Calculated results with some random noise added

monoclinic HfO2 (P21/c), single C atom replacing O in the first coordination shell of In occupying one Hf site; approximate HSE06; pair binding energy (C_O(-2) + In_Hf(-1) → C_O–In_Hf(-3)): 0.05 eV
HfZrO4 (Pc), first-neighbour pair formed by C on the O sublattice and the F_O substitutional defect, an ordered alloy; approximate HSE06 (remark: the host may rearrange around C_O–F_O(+7); C_O–F_O(+7) may not be converged; the host may rearrange around C_O(+6); C_O(+6) may not be converged); equilibrium binding energy at the host's own trapped hole's level: -0.74 eV
wurtzite GaN, Mn_Ga-Sn_Ga pair; approximate HSE06; binding energy (positive if they attract) (Mn_Ga(-1) + Sn_Ga(+1) → Mn_Ga–Sn_Ga(0)): 0.48 eV